Br2Ca2O (I-42d, #122) has an ML-estimated refraction index of approximately 1.82.